Surrogate-model predictions

At the estimated r²SCAN+rVV10 level, Pm-3m TmTl(111) covered by Cmcm Pd3S(110) shows a work of separation per unit area of 3.67 J m⁻².